# Neural-network predictions (not first-principles results)

formula  functional  remark  work of separation W_sep [J/m^2]
orthorhombic KAuO2 (010)/cubic BaSnO3 (110) junction  ML-r2SCAN+rVV10  this method failed a lab check  0.40
F-43m CuI(100) on I41/amd HfSiO4(110)  ML-r2SCAN+rVV10  this method failed a lab check  0.30
trigonal ZrTe2 (0001)/orthorhombic Pd3Te2 (010) junction  ML-r2SCAN+rVV10  this method failed a lab check  0.73
P42/mnm MgF2(110) on P42/m La2Pd2O5(100)  ML-r2SCAN+rVV10  this method failed a lab check  0.93
cubic Co2MnSi (110)/cubic InP (110) junction  ML-r2SCAN+rVV10  this method failed a lab check  2.21
tetragonal RuO2 (110)/hexagonal AuSn (0001) junction  ML-r2SCAN+rVV10  this method failed a lab check  1.61
cubic KMgF3 (100)/hexagonal K3P (10-10) junction  ML-r2SCAN+rVV10  this method failed a lab check  0.63
trigonal CaMg2Bi2 (10-11)/monoclinic SnNb2O6 (100) junction  ML-r2SCAN+rVV10  this method failed a lab check  0.73
P42/mnm TiO2(110) on P4/nmm PbBrF(001)  ML-r2SCAN+rVV10  this method failed a lab check  0.25
hexagonal Tm (10-10)/orthorhombic AlGaN2 (010) [wurtzite (10-10)] junction, coincidence cell 2  ML-r2SCAN+rVV10  this method failed a lab check  3.27
cubic Mo3Si (100)/cubic TaN (100) junction, coincidence cell 2  ML-r2SCAN+rVV10  this method failed a lab check  3.22
rhombohedral AlF3 (0001)/orthorhombic Ag2GeS3 (100) junction  ML-r2SCAN+rVV10  this method failed a lab check  0.38